Machine-learning estimates, not calculations

{"formula": "fcc Pb(111)/rhombohedral Pt3Te4(0001) junction", "xc": "surrogate r²SCAN+rVV10", "work of separation [J m-2]": 0.73}
{"formula": "Pnma MoGe2(001) on Fm-3m ZrO2(111)", "xc": "surrogate r²SCAN+rVV10", "remark": "this method failed a lab check: work of separation", "work of separation [J m-2]": 1.71}
{"formula": "trigonal Ac2O3(01-11)/rhombohedral RbNdO2(0001) junction", "xc": "surrogate r²SCAN+rVV10", "work of separation [J m-2]": 0.17}
{"formula": "hexagonal Ti2InN(0001)/zircon-type NbBO4(110) junction", "xc": "surrogate r²SCAN+rVV10", "remark": "this method failed a lab check: work of separation", "work of separation [J m-2]": 3.92}